| formula | symmetry | method | lowest plasma frequency [eV] |
|---|---|---|---|
| In₅As₃ | Cmcm | ML-r2SCAN+rVV10 | 2.2 |
| Y₂TiFe₅B₂ | P4/mbm | ML-r²SCAN | 2.1 |
| Y₃AsP₂ | I4/mmm | ML-r²SCAN | 1.7 |
| Y₂Cu₂O₂B | C2/m | ML-r²SCAN | 1.4 |